Formula; Functional; Result
hexagonal Be(10-10) covered by ε-Ni3N(10-11), fit 2; ML-r2SCAN+rVV10; contact potential difference Φ(Ni3N) − Φ(Be) 0.1 eV
tetragonal MoB(001) covered by tetragonal HfSiS(001); ML-r2SCAN+rVV10; contact potential difference Φ(HfSiS) − Φ(MoB) 0.1 eV